melt-quenched amorphous HfO₂–Nb₂O₅–SiO₂ (82.8 mol% HfO₂, 7.5 mol% Nb₂O₅, 9.7 mol% SiO₂) was studied in ML-DFT-r2SCAN (remark: a learned potential made the glass), where its dielectric constant κ (static) equals 17.9.

melt-quenched amorphous Ge₂₃P₄₁Se₃₆ (at.%) was studied in ML-DFT-r2SCAN (remark: a learned potential made the glass), where its dielectric constant κ (static) equals 11.8.

Within ML-DFT-r2SCAN, CaMn₃Pd₂Au₂N₂ (space group P4/mmm, No. 123) is found to have a formation energy of -0.57 eV atom⁻¹.

melt-quenched amorphous (Ta₂O₅)₀.₃₇₉(ZrO₂)₀.₆₂₁ was studied in ML-r2SCAN+rVV10 (remark: a learned potential made the glass), where its formation energy E_f equals -3.30 eV atom⁻¹.